Approximate values: calculated results with some random noise added.

Next is Co3Cd on amorphous ZrO2 (remark: a learned potential made the glass), where approximate r²SCAN puts the unrelaxed interfacial separation energy per unit area at 0.71 J m-2.
Here the barrier height for electrons going from MoS2 to PbTiO3 for P4mm PbTiO3(100) on R3m MoS2(0001) is given by approximate r2SCAN+rVV10 with HSE06 band edges as 1.33 eV.
If you need the Em along [0 0 1] for interstitial Pt (Pt(i)) diffusion in zircon-type ZrSiO4 (I41/amd, charge state +2), approximate HSE gives 1.5 eV.
According to approximate HSE06+SOC, the barrier height for electrons going from AlAs0.375Sb0.625 to In0.125Al0.875As0.9375Sb0.0625 for the junction between AlAs1−xSbx (x = 0.625) and In0.125Al0.875As0.9375Sb0.0625, (001) orientation, at the in-plane lattice constant of InP equals about -0.27 eV.
With exchange and correlation described by approximate r2SCAN with HSE06 band edges, the barrier height ΦBn for Si(110) contacted by NiSi2, with S segregation (remark: this method failed its lab check) is 0.29 eV.
Property: migration barrier for 3D percolation; system: Fe migration by the vacancy mechanism in In2O3 (Ia-3, bixbyite, on In's site, paired with a vacancy of In, charge -3, unpaired electrons: 5); approximate r²SCAN value: 1.58 eV.
Using approximate r²SCAN, we find that the interfacial segregation energy relative to bulk InP for Sc in place of Ga or In at the interface of In0.5Ga0.5As on InP(001) (0.72×10¹⁴ per cm²) is about 0.0 eV.
In approximate r2SCAN+rVV10 with HSE06 band edges, the barrier height for holes going from BiOCl to CH associated with CH on BiOCl (remark: this method failed a lab check: barrier for holes) is about -3.0 eV.
The approximate PBE0 result for the association energy (Sr(Hf)′′ + H(i)′ → (Sr(Hf)–H(i))′′′, positive if bound) of the Sr(Hf)–H(i) center in orthorhombic HfO2 (hafnium oxide) (Pca21) is about -0.02 eV.
The value we adopt for the approximate HSE (+2/+1) thermodynamic transition level above the valence band edge of the O(C)–O(C) center in cubic diamond (carbon) is 1.06 eV.
Method: approximate HSE; property: interfacial segregation energy relative to bulk In0.5Ga0.5As; structure: Sc substituting for Ga or In at the In0.5Ga0.5As/InP(001) interface (incorporated dose: 1.43x10^14 at/cm2); value: -0.25 eV.
[approximate r2SCAN (VASP, on a learned potential's structure, coarse mesh)] The grain boundary segregation energy per defect for the Ru (10-15) GB with S_i (site 3) + O_Ru (loose site) is about -1.4 eV.
Result for the F(O)–Y(Zr) center in monoclinic ordered Hf0.5Zr0.5O2 (Pc, ordered mixed crystal), approximate HSE level, association energy (F(O)^• + Y(Zr)^× → (F(O)–Y(Zr))^•, positive if bound): about -0.2 eV.
Applied to the Al(Si)–V(N) center in sinoite (disilicon dinitride oxide) (remark: Al_Si–v_N can rearrange into a lower defect), approximate HSE gives the (-1/-2) thermodynamic transition level above the valence band edge as about 5.11 eV.
